Values estimated by a neural network (not simulated directly).

[ML-r2SCAN] SrBeSn2As4 [Cmce] (remark: without LO-TO splitting): highest-frequency Γ mode without LO–TO splitting = 493 cm⁻¹
[ML-r2SCAN+U] TiO(SeO₄) [No. 9] (remark: without LO-TO splitting): highest-frequency Γ mode without LO–TO splitting = 998 cm⁻¹
[ML-r2SCAN] Sr3AlHO4 [I4/mcm] (remark: without LO-TO splitting): highest-frequency Γ mode without LO–TO splitting = 998 cm⁻¹
[ML-r2SCAN] Ca₁₀(PO₄)₆Ru [No. 147] (remark: without LO-TO splitting): highest-frequency Γ mode without LO–TO splitting = 1135 cm⁻¹
[ML-r2SCAN] Y₂HfO₅ [No. 62] (remark: without LO-TO splitting): highest-frequency Γ mode without LO–TO splitting = 745 cm⁻¹
[ML-r2SCAN] Cs₂CaTe₂ [No. 72] (remark: without LO-TO splitting): highest-frequency Γ mode without LO–TO splitting = 216 cm⁻¹
[ML-PBEsol+U] NaBaB₃O₆ [No. 20] (remark: without LO-TO splitting): highest-frequency Γ mode without LO–TO splitting = 1488 cm⁻¹
[ML-PBE0] RaGaRhTiO6 [F-43m] (remark: without LO-TO splitting): highest-frequency Γ mode without LO–TO splitting = 758 cm⁻¹